Machine-learning estimates for known or invented materials.

[ML-DFT (r2SCAN)] Sr4AgTa3O12 (space group P21/c): effective hole mass = 3.8 m_0